Estimates for ideal, clean interfaces

YNbO4(22-1) with a TiW(111) [bcc (111)] overlayer
functional: ML-estimated r²SCAN+rVV10
remark: this method failed a lab check: work of separation
ideal work of separation: 2.36 J/m^2

CrGeTe3(0001) with an YbHg(111) overlayer
functional: ML-estimated r²SCAN+rVV10
remark: this method failed a lab check: work of separation
ideal work of separation: 1.05 J/m^2

Ba3V2O8(01-12) with a tetragonal BaTiO3(110) overlayer
functional: ML-estimated r²SCAN+rVV10
ideal work of separation: 1.18 J/m^2

P63/mmc Ta2GaC(0001) on C2/c CaAl4O7(100)
functional: ML-estimated r²SCAN+rVV10
remark: this method failed a lab check: work of separation
ideal work of separation: 2.05 J/m^2

LaOCl(001) with a Cu2CdSiTe4(001) overlayer
functional: ML-estimated r²SCAN+rVV10
ideal work of separation: 0.21 J/m^2

Lu(10-10) with a BaAg2(011) overlayer
functional: ML-estimated r²SCAN+rVV10
ideal work of separation: 1.64 J/m^2

IrF3(0001) with a SeO2(100) overlayer
functional: ML-estimated r²SCAN+rVV10
ideal work of separation: 0.99 J/m^2

YI3(0001) with a trigonal La2O3(0001) overlayer
functional: ML-estimated r²SCAN+rVV10
ideal work of separation: 0.26 J/m^2

Fm-3m HgF2(110) on R-3m Sr2NBr(10-14)
functional: ML-estimated r²SCAN+rVV10
ideal work of separation: 1.95 J/m^2

ZnSe2(100) with a PdS(001) overlayer
functional: ML-estimated r²SCAN+rVV10
ideal work of separation: 0.72 J/m^2

CaAg(010) with a tetragonal YSi2(001) overlayer
functional: ML-estimated r²SCAN+rVV10
ideal work of separation: 1.72 J/m^2

NbSe3(10-1) with a rock-salt NbN(100) overlayer
functional: ML-estimated r²SCAN+rVV10
ideal work of separation: 0.92 J/m^2

SiS2(010) with a Pt2Si(100) overlayer
functional: ML-estimated r²SCAN+rVV10
remark: this method failed a lab check: work of separation
ideal work of separation: 0.44 J/m^2

Fddd TiGe2(010) on Pm-3m PdCu3(100)
functional: ML-estimated r²SCAN+rVV10
ideal work of separation: 3.1 J/m^2

NiAl(110)–V-terminated V3Si(111) interface
functional: ML-estimated r²SCAN+rVV10
remark: this method has passed no lab check, and failed one on pairs that react
ideal work of separation: 3.59 J/m^2

NaScO2(0001) with a ThNi2(0001) overlayer
functional: ML-estimated r²SCAN+rVV10
remark: this method failed a lab check: work of separation
ideal work of separation: 0.67 J/m^2

Ba2ZnSb2(010) with a KCl(100) overlayer
functional: ML-estimated r²SCAN+rVV10
ideal work of separation: 0.31 J/m^2

TbHg(100) with a Tc(10-10) overlayer
functional: ML-estimated r²SCAN+rVV10
ideal work of separation: 3.57 J/m^2

Mg2V2O7(010) with a Ti(0001) overlayer
functional: ML-estimated r²SCAN+rVV10
remark: this method failed a lab check: work of separation
ideal work of separation: 3.73 J/m^2

P63/mmc Pt2Si3(0001) on P-3m1 Ho2O2Se(0001)
functional: ML-estimated r²SCAN+rVV10
remark: this method failed a lab check: work of separation
ideal work of separation: 2.46 J/m^2

NiAl(110) on LaPO4(010) (monazite structure)
functional: ML-estimated r²SCAN+rVV10
remark: this method failed a lab check: a work of adhesion's change between two substrates
ideal work of separation: 0.51 J/m^2

Pm-3n Nb3Te(110) on Pnma CaTiO3(001)
functional: ML-estimated r²SCAN+rVV10
remark: this method failed a lab check: work of separation
ideal work of separation: 2.38 J/m^2

NiCl2(0001) with a RbHoS2(0001) overlayer
functional: ML-estimated r²SCAN+rVV10
ideal work of separation: 0.19 J/m^2

Zr3AlN(010) with an Au(111) overlayer
functional: ML-estimated r²SCAN+rVV10
ideal work of separation: 4 J/m^2

LiC(101) with a W5Si3(100) overlayer
functional: ML-estimated r²SCAN+rVV10
remark: this method failed a lab check: work of separation
ideal work of separation: 1.46 J/m^2

I-4 Zr3Te(100) on Fm-3m TaN(100)
functional: ML-estimated r²SCAN+rVV10
ideal work of separation: 2.35 J/m^2

V3B4(112) with a Fe3Al2Si4(001) overlayer
functional: ML-estimated r²SCAN+rVV10
ideal work of separation: 3.83 J/m^2

Ta(110) on ZrC(110) (rock salt structure)
functional: ML-estimated r²SCAN+rVV10
remark: this method has passed no lab check, and failed one on pairs that react
ideal work of separation: 4.87 J/m^2

Pt3Si(10-1) with a Be(0001) overlayer
functional: ML-estimated r²SCAN+rVV10
ideal work of separation: 3.36 J/m^2

PtSi(011) with a Ni2In3(10-10) overlayer
functional: ML-estimated r²SCAN+rVV10
ideal work of separation: 2.48 J/m^2

HoN(100) with a B(01-12) overlayer
functional: ML-estimated r²SCAN+rVV10
ideal work of separation: 3.35 J/m^2

Pnma HfSi(001) on P63/mmc V2AlC(0001)
functional: ML-estimated r²SCAN+rVV10
ideal work of separation: 4.12 J/m^2